Task: estimate the ML-HSE06+SOC result for the In0.25Ga0.75As0.3125P0.6875/GaAs heterojunction on a (001) GaAs substrate (remark: this method failed a lab check).
Answer: conduction band offset ΔEc (positive if lower in In0.25Ga0.75As0.3125P0.6875) -0.15 eV

Task: estimate the ML-HSE06+SOC result for the AlAs/Al0.375Ga0.625As0.9375P0.0625 heterojunction on a (001) GaSb substrate (remark: this method failed a lab check).
Answer: conduction band offset ΔEc (positive if lower in AlAs) -0.16 eV

Task: estimate the ML-HSE06+SOC result for the Si/Si0.125Ge0.84375Sn0.03125 heterojunction on a (001) InAs substrate (remark: this method failed a lab check).
Answer: conduction band offset ΔEc (positive if lower in Si) 0.36 eV

Task: estimate the ML-HSE06+SOC result for the Zn0.25Mg0.75S0.1875Se0.8125/In0.0625Al0.9375As heterojunction on a (110) GaAs substrate (remark: this method failed a lab check).
Answer: conduction band offset ΔEc (positive if lower in Zn0.25Mg0.75S0.1875Se0.8125) -0.04 eV

Task: estimate the ML-HSE06+SOC result for Ge/Al0.25Ga0.75As on GaAs(001) (remark: this method failed a lab check).
Answer: conduction band offset ΔEc (positive if lower in Ge) 0.15 eV

Task: estimate the ML-HSE06+SOC result for the GaSb/AlAs0.25Sb0.75 heterojunction on a (001) InP substrate (remark: this method failed a lab check).
Answer: conduction band offset ΔEc (positive if lower in GaSb) -0.06 eV

Q: What does ML-HSE06+SOC give for InP/Al0.0625Ga0.9375As0.5625Sb0.4375 on InP(001) (remark: this method failed a lab check)?
A: The conduction band offset ΔEc (positive if lower in InP) is 0.16 eV.

Task: estimate the ML-HSE06+SOC result for the GaAs/Si heterojunction on a (110) GaAs substrate (remark: this method failed a lab check).
Answer: conduction band offset ΔEc (positive if lower in GaAs) -0.40 eV

Q: What does ML-HSE06+SOC give for the GaSb/In0.8125Al0.1875As heterojunction on a (001) InP substrate (remark: this method failed a lab check)?
A: The conduction band offset ΔEc (positive if lower in GaSb) is -0.78 eV.

Q: What does ML-HSE06+SOC give for the AlAs0.8125P0.1875/In0.4375Ga0.5625As heterojunction on a (001) In0.25Al0.75P substrate (remark: this method failed a lab check)?
A: The conduction band offset ΔEc (positive if lower in AlAs0.8125P0.1875) is -0.23 eV.

Q: What does ML-HSE06+SOC give for the In0.5Ga0.5As0.9375P0.0625/GaAs0.4375P0.5625 heterojunction on a (110) GaAs substrate (remark: this method failed a lab check)?
A: The conduction band offset ΔEc (positive if lower in In0.5Ga0.5As0.9375P0.0625) is 0.44 eV.

Task: estimate the ML-HSE06+SOC result for the Si0.875Ge0.125/Ge heterojunction on a (001) Si0.75Ge0.25 substrate (remark: this method failed a lab check).
Answer: conduction band offset ΔEc (positive if lower in Si0.875Ge0.125) 0.45 eV

Task: estimate the ML-HSE06+SOC result for the In0.625Al0.375As/AlSb heterojunction on a (110) InAs substrate (remark: this method failed a lab check).
Answer: conduction band offset ΔEc (positive if lower in In0.625Al0.375As) 0.99 eV

Q: What does ML-HSE06+SOC give for Si0.875Sn0.125/AlAs0.5625P0.4375 on In0.6875Ga0.3125As(001) (remark: this method failed a lab check)?
A: The conduction band offset ΔEc (positive if lower in Si0.875Sn0.125) is 0.37 eV.

Task: estimate the ML-HSE06+SOC result for the ZnSe0.8125Te0.1875/In0.25Ga0.75P heterojunction on a (001) InP substrate (remark: this method failed a lab check).
Answer: conduction band offset ΔEc (positive if lower in ZnSe0.8125Te0.1875) -0.08 eV

Q: What does ML-HSE06+SOC give for GaSb/In0.125Al0.875As0.1875Sb0.8125 on In0.75Ga0.25As(001) (remark: this method failed a lab check)?
A: The conduction band offset ΔEc (positive if lower in GaSb) is 0.12 eV.

Task: estimate the ML-HSE06+SOC result for the In0.5625Al0.0625Ga0.375P/Hg0.0625Cd0.9375Se heterojunction on a (001) GaP substrate (remark: this method failed a lab check).
Answer: conduction band offset ΔEc (positive if lower in In0.5625Al0.0625Ga0.375P) -0.88 eV

Task: estimate the ML-HSE06+SOC result for the GaAs0.3125Sb0.6875/AlAs0.125Sb0.875 heterojunction on a (110) GaSb substrate (remark: this method failed a lab check).
Answer: conduction band offset ΔEc (positive if lower in GaAs0.3125Sb0.6875) 0.88 eV

Q: What does ML-HSE06+SOC give for Hg0.625Zn0.375S0.8125Te0.1875/Zn0.0625Cd0.625Mg0.3125S on Zn0.0625Cd0.9375S(110) (remark: this method failed a lab check)?
A: The conduction band offset ΔEc (positive if lower in Hg0.625Zn0.375S0.8125Te0.1875) is 0.83 eV.

Q: What does ML-HSE06+SOC give for the In0.75Ga0.25As/Al0.25Ga0.75As0.5Sb0.5 heterojunction on a (001) InP substrate (remark: this method failed a lab check)?
A: The conduction band offset ΔEc (positive if lower in In0.75Ga0.25As) is 0.82 eV.

Task: estimate the ML-HSE06+SOC result for the AlP0.75Sb0.25/Al0.0625Ga0.9375As0.75Sb0.25 heterojunction on a (001) In0.375Ga0.625As substrate (remark: this method failed a lab check).
Answer: conduction band offset ΔEc (positive if lower in AlP0.75Sb0.25) 0.08 eV

Q: What does ML-HSE06+SOC give for the GaAs0.5Sb0.5/Cd0.125Mg0.875S0.9375Se0.0625 heterojunction on a (001) InP substrate (remark: this method failed a lab check)?
A: The conduction band offset ΔEc (positive if lower in GaAs0.5Sb0.5) is 0.42 eV.

Q: What does ML-HSE06+SOC give for the In0.375Ga0.625As0.25P0.75/AlAs0.375P0.625 heterojunction on a (001) ZnSe substrate (remark: this method failed a lab check)?
A: The conduction band offset ΔEc (positive if lower in In0.375Ga0.625As0.25P0.75) is -0.24 eV.

Q: What does ML-HSE06+SOC give for In0.1875Al0.1875Ga0.625As0.5Sb0.5/In0.875Ga0.125As0.8125P0.1875 on InP(001) (remark: this method failed a lab check)?
A: The conduction band offset ΔEc (positive if lower in In0.1875Al0.1875Ga0.625As0.5Sb0.5) is -0.65 eV.